Machine-learning estimates, not calculations

- monoclinic ZrO2 (space group P2_1/c), niobium-boron pair (Nb_Zr–B_Zr): ML-estimated HSE06 hybrid DFT (remark: shallow levels aren't counted) transition level above valence band (0/-1) 4.1 eV